# Neural-network predictions for known or invented materials

ML-DFT (r2SCAN) run on YPtSn (Pnma) (remark: without LO-TO splitting) finished: highest Γ-point phonon frequency = 199 1/cm
ML-r2SCAN+U run on Fe4V2AlCsO12 (#33) (remark: without LO-TO splitting) finished: highest Γ-point phonon frequency = 912 1/cm
ML-r2SCAN+U run on Cr3Sr5O12F (#173) (remark: without LO-TO splitting) finished: highest Γ-point phonon frequency = 908 1/cm
ML-DFT (r2SCAN) run on TiO (#194) (remark: without LO-TO splitting) finished: highest Γ-point phonon frequency = 544 1/cm
ML-DFT (r2SCAN) run on Sr2EuTaO6 (P-1) (remark: without LO-TO splitting) finished: highest Γ-point phonon frequency = 784 1/cm
ML-r2SCAN+rVV10 run on Ba10Si2Pb3Se20 (P-6m2) (remark: without LO-TO splitting) finished: highest Γ-point phonon frequency = 465 1/cm
ML-r2SCANh run on K7NaTa8O16F16 (P1) (remark: without LO-TO splitting) finished: highest Γ-point phonon frequency = 983 1/cm
ML-r2SCAN+rVV10 run on SrHgCu2TeSe3 (#8) (remark: without LO-TO splitting) finished: highest Γ-point phonon frequency = 225 1/cm